At the ML-DD-RSH-CAM level, a vacancy on the Se sublattice in ScPSe3Te [P-1, No. 2] (remark: further charges may be stable) shows a (0/+) CTL above the VBM of 0.48 eV.
At the ML-r2SCAN level, CrRu3Si2 [P4/mmm, No. 123] shows a formation enthalpy of -0.47 eV atom⁻¹.
According to ML-r2SCAN, the Fe2Ni2In (01-12) surface [R-3m, No. 166] has an E_surf of 1.72 J m-2.
According to ML-HSE06 + spin-orbit coupling, an In0.6875Al0.25Ga0.0625As/AlAs heterostructure, coherently strained to (110)-oriented InAs (remark: this method failed a lab check) has a conduction band offset E_c(AlAs) − E_c(In0.6875Al0.25Ga0.0625As) of 0.58 eV.
According to ML-r2SCAN, AcAgOSe [P-3m1, No. 164] has a CBM effective mass of 0.250 mₑ.
At the ML-HSE06 level, Nd3BiO6 [R-3m, No. 166] (remark: 4f levels left out) shows an estimated band-gap energy of 3.48 eV.
According to ML-r2SCAN, Cr3GeS4 [Pmn21, No. 31] has an estimated band-gap energy of 0.00 eV.
At the ML-r2SCAN+rVV10 level, triarsenic acid [P-1, No. 2] shows a formation enthalpy of -1.21 eV atom⁻¹.
At the ML-r2SCAN level, CaLaAlGeO6 [R3, No. 146] shows an estimated band-gap energy of 4.69 eV.
According to ML-r2SCAN+rVV10 with HSE06 band edges, Pm-3m SrTl(100) on Fd-3m Ge(100), fit 2 (remark: this method failed a lab check) has an E_c − E_F at the interface of 0.56 eV.
At the ML-r2SCAN level, NaRhP2O7 [P21] (at 300 K) shows a phonon thermal conductivity of the isotopically pure crystal of 2.74 W/mK.
At the ML-r2SCAN level, Ba3PdIn2 [Pnma] shows a G of 8.4 GPa.
According to ML-r2SCAN with HSE06 band edges, a LaPd3 contact on c-BN (110) (remark: this method failed a lab check) has an E_c − E_F at the interface of 2.18 eV.
At the ML-r2SCAN level, double perovskite Sr2ScNbO6 [P21/c, No. 14] (remark: without LO-TO splitting) shows a top zone-centre optical mode of 821 1/cm.
At the ML-r2SCAN+rVV10 level, cubic PbF2 (111) on top of tetragonal BaTe3 (100) (remark: this method failed a lab check) shows a separation work of 0.38 J m-2.
According to ML-r2SCAN+rVV10 with HSE06 band edges, a face-centered cubic Au (110)/orthorhombic Bi2SiO5 (100) Schottky contact, lattice match 3 (remark: this method failed a lab check) has an E_c − E_F at the interface of 1.08 eV.
At the ML-r2SCAN level, the Ni3B8Au (11-22) surface [P6/mmm, No. 191] shows a work function of 5.05 eV.
According to ML-r2SCAN, the Sc3GdPd4 (110) surface [P4/mmm, No. 123] has a work function of 3.45 eV.
At the ML-HSE06 + spin-orbit coupling level, GaSb/In0.0625Al0.3125Ga0.625P on In0.125Ga0.875As(001) (remark: this method failed a lab check) shows a conduction band offset E_c(In0.0625Al0.3125Ga0.625P) − E_c(GaSb) of -0.21 eV.
At the ML-r2SCAN+rVV10 with HSE06 band edges level, monolayer ZrSe2 on Ag(111) (remark: this method failed a lab check) shows an E_c − E_F at the interface of 0.21 eV.
At the ML model of a dielectric-dependent hybrid + spin-orbit coupling level, PbTiO3/AgSbO3 on AgNbO3(001) (remark: this method failed a lab check) shows a valence band offset E_v(PbTiO3) − E_v(AgSbO3) of 0.52 eV.
According to ML-HSE06 + spin-orbit coupling, a MgSe/In0.875Al0.125As0.6875P0.3125 heterostructure, coherently strained to (001)-oriented InP (remark: this method failed a lab check) has a valence band offset E_v(MgSe) − E_v(In0.875Al0.125As0.6875P0.3125) of -1.71 eV.
At the ML-r2SCAN+rVV10 level, Im-3m Na(100) on F-43m CdS(110) (remark: this method failed a lab check) shows a separation work of 0.96 J m-2.
At the ML-r2SCAN level, Co4Tl [Pcca, No. 54] shows an estimated band-gap energy of 0.00 eV.